# Predictions of a model fitted to DFT for possibly hypothetical materials (not first-principles results)

crystal & space group & method & ε″ (interband, 1.5 eV) \\
\hline
trigonal La₂Ni₁₂Si₇ & P3̄, trigonal & ML-DFT (r2SCAN) & 23.4 \\
In3AsS2 & Immm & ML-DFT (r2SCAN) & 2.71 \\